Estimates, from a fitted model

The ML-estimated low-frequency dielectric constant of Rb2Cu6As2W3O21 has a value of 17.